Machine-learning estimates, not calculations

tetragonal CoGa3(001)/B35 CoSn(0001)
functional: ML-predicted r2SCAN+rVV10
interfacial work of separation: 3.17 J/m^2

film of TiAl(101) on orthorhombic perovskite-structured LaInO3(100)
functional: ML-predicted r2SCAN+rVV10
remark: this method failed a lab check: a work of adhesion's change between two substrates
interfacial work of separation: 2.73 J/m^2

film of Ca(001) on TaN(10−10) (tungsten carbide type)
functional: ML-predicted r2SCAN+rVV10
remark: this method has passed no lab check, and failed one on pairs that react
interfacial work of separation: 2.1 J/m^2

body-centered cubic Li(110)/tetragonal CoPt(100)
functional: ML-predicted r2SCAN+rVV10
interfacial work of separation: 3.65 J/m^2

rhombohedral BiAlO3(11-20)/cubic Cu3TaS4(110)
functional: ML-predicted r2SCAN+rVV10
interfacial work of separation: 1.17 J/m^2

TiAl3-type NbGa3(001)/cubic ScSe(100)
functional: ML-predicted r2SCAN+rVV10
interfacial work of separation: 1.97 J/m^2

Os(0001) on LaInO3(010) (orthorhombic perovskite structure)
functional: ML-predicted r2SCAN+rVV10
remark: this method failed a lab check: a work of adhesion's change between two substrates
interfacial work of separation: 2.4 J/m^2

film of Pb(111) on rhombohedral trifluoride-structured AlF3(10−10)
functional: ML-predicted r2SCAN+rVV10
remark: this method failed a lab check: a work of adhesion's change between two substrates
interfacial work of separation: 0.22 J/m^2

cubic NiAl(110)/orthorhombic Ti3B4(001)
functional: ML-predicted r2SCAN+rVV10
interfacial work of separation: 3.1 J/m^2

hexagonal MnAs(10-10)/rhombohedral NaInSe2(10-14)
functional: ML-predicted r2SCAN+rVV10
remark: this method failed a lab check: work of separation
interfacial work of separation: 0.44 J/m^2

film of CoAl(110) on anti-CdI2-structured Ta2C(0001)
functional: ML-predicted r2SCAN+rVV10
remark: this method has passed no lab check, and failed one on pairs that react
interfacial work of separation: 5.08 J/m^2

hexagonal close-packed Os(0001)/rhombohedral KYS2(10-14)
functional: ML-predicted r2SCAN+rVV10
remark: this method failed a lab check: work of separation
interfacial work of separation: 1.3 J/m^2

film of La(001) on Ga2O3(100) (β-gallia type)
functional: ML-predicted r2SCAN+rVV10
remark: this method failed a lab check: a work of adhesion's change between two substrates
interfacial work of separation: 1.61 J/m^2

Fm-3m LaS(100) on Pm-3m FeNi3(111)
functional: ML-predicted r2SCAN+rVV10
interfacial work of separation: 2.19 J/m^2

α-W(110)/cubic NaCl(100)
functional: ML-predicted r2SCAN+rVV10
remark: this method failed a lab check: work of separation
interfacial work of separation: 0.3 J/m^2

F-43m BeTe(100) on P63/mmc K3As(10-11)
functional: ML-predicted r2SCAN+rVV10
interfacial work of separation: 0.94 J/m^2

Fm-3m Ac(111) on P6/mmm NbAu2(10-10)
functional: ML-predicted r2SCAN+rVV10
interfacial work of separation: 2.9 J/m^2

orthorhombic CaZrO3(010)/NaCl-type TbN(100)
functional: ML-predicted r2SCAN+rVV10
interfacial work of separation: 1.66 J/m^2

orthorhombic V2C(110)/tetragonal Ti5Te4(110)
functional: ML-predicted r2SCAN+rVV10
interfacial work of separation: 2.25 J/m^2

I4/mmm TaNi2(112) on Fm-3m TbAs(100)
functional: ML-predicted r2SCAN+rVV10
interfacial work of separation: 2.56 J/m^2

Pnma NiSi(111) on Pnnm CaCl2(010)
functional: ML-predicted r2SCAN+rVV10
remark: this method failed a lab check: work of separation
interfacial work of separation: 0.71 J/m^2

cubic TiCoSb(110)/rhombohedral Ca2PI(0001)
functional: ML-predicted r2SCAN+rVV10
interfacial work of separation: 0.62 J/m^2

tetragonal SrGa4(101)/TaN(11-20) (P-62m)
functional: ML-predicted r2SCAN+rVV10
interfacial work of separation: 1.46 J/m^2

NaCl-type PaN(111)/cubic BeS(111)B
functional: ML-predicted r2SCAN+rVV10
remark: this method failed a lab check: work of separation
interfacial work of separation: 2.18 J/m^2

hexagonal ScB2(11-20)/orthorhombic Na3AgO2(001)
functional: ML-predicted r2SCAN+rVV10
remark: this method failed a lab check: work of separation
interfacial work of separation: 1.69 J/m^2

hexagonal ScB2(0001)/trigonal Ge2As2Te5(0001)
functional: ML-predicted r2SCAN+rVV10
remark: this method failed a lab check: work of separation
interfacial work of separation: 2.03 J/m^2

R-3m Bi3Se4(0001) on P63/mmc Mg(10-11)
functional: ML-predicted r2SCAN+rVV10
interfacial work of separation: 1.89 J/m^2

C49 HfGe2(010)/cubic ScAl3(100)
functional: ML-predicted r2SCAN+rVV10
interfacial work of separation: 2.48 J/m^2

hexagonal Cd(0001)/orthorhombic HfSi(210)
functional: ML-predicted r2SCAN+rVV10
interfacial work of separation: 1.42 J/m^2

body-centered cubic Mo(111)/cubic TaC(100)
functional: ML-predicted r2SCAN+rVV10
interfacial work of separation: 3.1 J/m^2

trigonal TiTe2(0001)/trigonal TiS2(0001)
functional: ML-predicted r2SCAN+rVV10
remark: this method failed a lab check: work of separation
interfacial work of separation: 0.3 J/m^2

tetragonal Mo2B(001)/orthorhombic Bi2TeO5(100)
functional: ML-predicted r2SCAN+rVV10
remark: this method failed a lab check: work of separation
interfacial work of separation: 2.89 J/m^2